Estimated by a model fitted to DFT

Calculations on Ge substituting for La paired with interstitial Cu at nearest-neighbour distance in hexagonal La2O3 with surrogate HSE06 yield a binding energy with pair and constituents neutral of 2.92 eV.
Calculations on the 1NN complex of a single Ca atom replacing B with Be occupying one B site in zinc-blende BAs with ML-HSE06 yield a E_B (neutral) of 0.87 eV.
Calculations on a complex of B substituting for W and substitutional Be on the W sublattice in 2H-WSe2 (space group P63/mmc) with estimated HSE06 yield a pair binding energy at total charge -3 of -0.45 eV.
Calculations on S on C's site next to interstitial O in diamond with ML-predicted HSE06 yield a neutral-state association energy of 4.39 eV.
With estimated HSE06, we obtain for substitutional Sn on the Al site in the first coordination shell of the Ga_Al substitutional defect in α-Al2O3 a reaction energy gain for Ga_Al(0) + Sn_Al(+1) → Ga_Al–Sn_Al(+1) of 0.03 eV.
With ML-HSE06, we obtain for the P-on-O substitution directly beside Na on the Ce sublattice in ceria (CeO2) a E_B (neutral) of 5.14 eV.
With ML-estimated HSE06, we obtain for one Cd atom in place of a host Si atom paired with Y on the Si sublattice at nearest-neighbour distance in beta-Si3N4 (space group P63/m) a binding energy (positive if they attract) (Cd_Si(-1) + Y_Si(0) → Cd_Si–Y_Si(-1)) of 0.51 eV.
Calculations on substitutional As on the O site and the Cd-on-Ge substitution side by side in rutile GeO2 with estimated HSE06 yield a binding energy at E_F = the conduction band's bottom of -0.83 eV.
With ML-estimated HSE06, we obtain for substitutional Y on the Si sublattice beside C substituting for Si in silicon a pair binding energy for a Fermi level at the valence band's top of 1.08 eV.
With surrogate HSE06, we obtain for Bi on Ge's site next to interstitial Li in germanium a pair binding energy for a Fermi level at the conduction band's bottom of 0.06 eV.
With ML-HSE06, we obtain for interstitial N beside a F atom occupying an O site in rock-salt MgO a binding energy of the pair in charge state +1 of 0.23 eV.
With ML-estimated HSE06, we obtain for Be occupying one In site in the first coordination shell of interstitial N in cubic In2O3 a pair binding energy at total charge +2 of 2.28 eV.
Calculations on Fe on the Ga sublattice next to substitutional Nb on the Ga site in wurtzite GaN with ML-predicted HSE06 yield a binding energy associated with Fe_Ga(0) + Nb_Ga(+2) → Fe_Ga–Nb_Ga(+2) of 0.12 eV.
Calculations on one In atom in place of a host Si atom in the first coordination shell of the B_Si substitutional defect in zinc-blende SiGe (an ordered alloy) with ML-estimated HSE06 yield a binding energy (positive if they attract) (B_Si(-1) + In_Si(-1) → B_Si–In_Si(-2)) of -0.18 eV.
With estimated HSE06, we obtain for the Br_Te-C_Cd complex in zinc-blende CdTe (space group F-43m) a binding energy (positive if they attract) (Br_Te(+1) + C_Cd(0) → Br_Te–C_Cd(+1)) of 0.69 eV.
Calculations on Hf occupying one Al site next to Mo occupying one Al site in rhombohedral LaAlO3 (space group R-3c) with surrogate HSE06 yield a stabilization energy of the pair in Hf_Al(+1) + Mo_Al(+1) → Hf_Al–Mo_Al(+2) of 0.01 eV.